compound & method & result \\
\hline
c-BN (100)/Zr₃GeO₈ (001) & ML-r2SCAN+rVV10 with HSE06 band edges & conduction band step from Zr₃GeO₈ to BN 2.06 eV \\
K₃Bi (0001)/PbS (100) & ML-r2SCAN+rVV10 with HSE06 band edges & conduction band step from PbS to K₃Bi 0.49 eV \\